Y2Zn7Si (P4mm), (0 0 1) facet
functional: ML-r2SCAN meta-GGA
OH adsorption energy using the regularized-restored SCAN (r²SCAN) functional: -1.68 eV

Ac3YTi4O14 (R-3m), (11-20) facet
functional: ML-r2SCAN meta-GGA
energy of hydrogen adsorption with the regularized-restored SCAN (r²SCAN) functional: 0.07 eV

IrVTe4 (Pmn21), (120) surface
functional: ML-r2SCAN meta-GGA
energy of sulfur adsorption with the regularized-restored SCAN (r²SCAN) functional: -0.18 eV

Hf3TiMn8 (Cm), (2 0 -1) facet
functional: an ML model of the study of adsorption in HSE06 (starting from r²SCAN's structures)
Cl adsorption energy (HSE06): -2.66 eV

Mg8Ni15RuIn8 (F-43m), (110) surface
functional: ML-RPBE
energy of oxygen adsorption with the revised Perdew–Burke–Ernzerhof (RPBE) functional: -0.64 eV

CuMg2InTe4 (Cm), (0 1 0) facet
functional: ML-r2SCAN meta-GGA
CO adsorption energy using the regularized-restored SCAN (r²SCAN) functional: -0.77 eV

NdHf3S6 (C2/m), (3 1 -2) facet
functional: ML-r2SCAN meta-GGA
OOH adsorption energy using the regularized-restored SCAN (r²SCAN) functional: 2.13 eV

LaTaTiCd2 (P4/mbm), (2 1 1) facet
functional: ML-BEEF-vdW, on RPBE's structures
adsorption energy ΔE_O calculated with the BEEF-vdW functional: -2.94 eV